Estimates, from a fitted model

For each compound: ML-estimated volume per atom V₀ [Å³]; ML-estimated Debye temperature Θ_D [K]; ML-estimated ΔH_f [eV per atom]; ML-estimated bulk modulus [GPa]
rhodium chromium oxide (Rh0.89Cr0.11O2): 10.42 475 -0.96 231
CsHg3PO6: 17.18 166 -1.43 48.1
sodium terbium tungsten oxide (Na5TbW4O16): 14.44 327 -2.46 56
Sr2TiAlO3F5 [P21/c]: 13.22 443 -3.77 83
NaAs3F10: 15.46 224 -2.32 16.2
ZrBiH5C6Cl4O2: 16.76 192 -0.68 13.0
Cs3InSb2O8: 18.79 246 -1.85 46.5
NaBPO4F: 11.15 516 -2.72 50.0